Machine-learning estimates, not calculations

Calculations on hexagonal WN (10-12) on a cubic GaSb (110) substrate with ML-predicted r2SCAN+rVV10 (remark: this method failed a lab check: work of separation) yield a W<sub>sep</sub> of 2.29 J m⁻².

With ML-predicted r2SCAN+rVV10, we obtain for the interface between Pt (111) and Sn-terminated Zr<sub>2</sub>SnC (0001) (remark: this method has passed no lab check, and failed one on pairs that react) a W<sub>sep</sub> of 3.71 J m⁻².

With ML-predicted r2SCAN+rVV10, we obtain for cubic HfW<sub>2</sub> (111) on an α-Pa (110) substrate a W<sub>sep</sub> of 5.29 J m⁻².

With ML-predicted r2SCAN+rVV10, we obtain for orthorhombic HfSi (001) on a rhombohedral TlErS<sub>2</sub> (0001) substrate (remark: this method failed a lab check: work of separation) a W<sub>sep</sub> of 1.09 J m⁻².